Formula & Space group & Method & Remark & Result \\
\hline
LaZn4 on diamond(110) & - & ML-r2SCAN with HSE06 band edges & this method failed a lab check & n-type barrier height 4.14 eV \\
rhombohedral FePtScY & No. 166 & ML-r2SCAN & - & estimated bandgap energy 0.00 eV \\